Learned estimates of DFT results for known or invented materials.

According to ML-r²SCAN, ZnFe2Te4O16 (211) [P-1] has a ΔE_NH3* (r2SCAN) of -1.73 eV. According to ML-r²SCAN, Ir5Nb (001) [P4/mmm] has a surface energy γ of 2.93 J m-2. According to ML-r²SCAN, Pt5GeSi [P4/mmm] has a bulk modulus B of 235 GPa. At the ML-r²SCAN+rVV10 level, Na2ScAlS4 [P2/m] shows a bulk modulus B of 63 GPa. According to ML-r²SCAN, TiZrCeN4 [C2/m] has a bulk modulus B of 198 GPa. At the ML-r²SCAN+U level, FeK3H6S3O3 [Immm] shows a predicted bandgap energy of 1.66 eV. According to ML-r²SCAN, the a-HfO2–largely disordered PtTi interface (remark: a learned potential made the glass) has a W_sep (unrelaxed) of 3.97 J m-2. At the ML-r²SCAN with HSE06 band edges level, a Ba-for-Cs substitution (BaCs) in Bi2Cs4O5 [Cm] (at the chemical potential limit most favorable to the defect) (remark: further charges may be stable) shows a formation energy (EF = Eg/2) of 0.19 eV.